## LaCuBi₃ (Pmn2₁, #31)
ML-r2SCAN+rVV10 results
dip reflectivity R_dip: 52.8 %

## CaPd (Cmcm, #63)
ML-DFT-r2SCAN results
dip reflectivity R_dip: 40.9 %

## SrY₄S₅ (C2/m, #12)
ML-r2SCAN+rVV10 results
dip reflectivity R_dip: 5.6 %

## ZrRh₄Al₈ (I4/mmm, #139)
ML-DFT-r2SCAN results
dip reflectivity R_dip: 37.4 %